Estimates for ideal, clean interfaces

Pm-3m LaZn(100) on Fm-3m DyH2(111) by ML-predicted r²SCAN+rVV10 => ideal work of separation 1.47 J/m^2
Pm-3m NbRh3(100) on P63mc ZnO(11-20) by ML-predicted r²SCAN+rVV10 (remark: this method failed a lab check: work of separation) => ideal work of separation 3.23 J/m^2